formula & functional & remark & result \\
\hline
amorphous Nd0.8Ta0.2O1.7 on Si & ML-r²SCAN with hybrid band edges & a learned potential made the glass; this method failed a lab check; 4f levels left out & conduction-band offset ΔE$_{c}$ (Nd$_{0.8}$Ta$_{0.2}$O$_{1.7}$ relative to Si) 1.7 eV \\
amorphous Ta$_{2}$Sn$_{2}$O$_{7}$/1L WSe$_{2}$ stack & ML-r²SCAN with hybrid band edges & a learned potential made the glass; this method failed a lab check & conduction-band offset ΔE$_{c}$ (Ta$_{2}$Sn$_{2}$O$_{7}$ relative to WSe$_{2}$) 0.0 eV \\
amorphous N0.9Si0.1O2.45 on 4H-SiC & ML-r²SCAN with hybrid band edges & a learned potential made the glass; this method failed a lab check & conduction-band offset ΔE$_{c}$ (N$_{0.9}$Si$_{0.1}$O$_{2.45}$ relative to 4H-SiC) 2.2 eV \\
amorphous Zr$_{0.7}$Er$_{0.3}$O$_{1.85}$/GaN stack & ML-r²SCAN with hybrid band edges & a learned potential made the glass; this method failed a lab check; 4f levels left out & conduction-band offset ΔE$_{c}$ (Zr$_{0.7}$Er$_{0.3}$O$_{1.85}$ relative to GaN) 1.4 eV \\
amorphous Tm$_{0.9}$Nb$_{0.1}$O$_{1.6}$/GaN stack & ML-r²SCAN with hybrid band edges & a learned potential made the glass; this method failed a lab check; 4f levels left out & conduction-band offset ΔE$_{c}$ (Tm$_{0.9}$Nb$_{0.1}$O$_{1.6}$ relative to GaN) 1.4 eV \\
amorphous Si0.6Ca0.4O0.97N0.42 on GaN & ML-r²SCAN with hybrid band edges & a learned potential made the glass; this method failed a lab check & conduction-band offset ΔE$_{c}$ (Si$_{0.6}$Ca$_{0.4}$O$_{0.97}$N$_{0.42}$ relative to GaN) 2.5 eV \\
amorphous Nb0.9Zr0.1O2.45 on GaN & ML-r²SCAN with hybrid band edges & a learned potential made the glass; this method failed a lab check & conduction-band offset ΔE$_{c}$ (Nb$_{0.9}$Zr$_{0.1}$O$_{2.45}$ relative to GaN) 0.8 eV \\
amorphous Hf$_{0.7}$Ho$_{0.3}$O$_{1.85}$/4H-SiC stack & ML-r²SCAN with hybrid band edges & a learned potential made the glass; this method failed a lab check; 4f levels left out & conduction-band offset ΔE$_{c}$ (Hf$_{0.7}$Ho$_{0.3}$O$_{1.85}$ relative to 4H-SiC) 0.7 eV \\
amorphous Nb$_{0.8}$V$_{0.2}$O$_{2.5}$/4H-SiC stack & ML-r²SCAN with hybrid band edges & a learned potential made the glass; this method failed a lab check & conduction-band offset ΔE$_{c}$ (Nb$_{0.8}$V$_{0.2}$O$_{2.5}$ relative to 4H-SiC) -0.2 eV \\
amorphous Si$_{0.8}$Ti$_{0.2}$O$_{2}$/Si stack & ML-r²SCAN with hybrid band edges & a learned potential made the glass; this method failed a lab check & conduction-band offset ΔE$_{c}$ (Si$_{0.8}$Ti$_{0.2}$O$_{2}$ relative to Si) 1.7 eV \\
amorphous Zr0.7Lu0.3O1.24C0.31 on 4H-SiC & ML-r²SCAN with hybrid band edges & a learned potential made the glass; this method failed a lab check & conduction-band offset ΔE$_{c}$ (Zr$_{0.7}$Lu$_{0.3}$O$_{1.24}$C$_{0.31}$ relative to 4H-SiC) -0.1 eV \\
amorphous Al0.7Ga0.3O1.09N0.27 on InAs & ML-r²SCAN with hybrid band edges & a learned potential made the glass; this method failed a lab check & conduction-band offset ΔE$_{c}$ (Al$_{0.7}$Ga$_{0.3}$O$_{1.09}$N$_{0.27}$ relative to InAs) 2.5 eV \\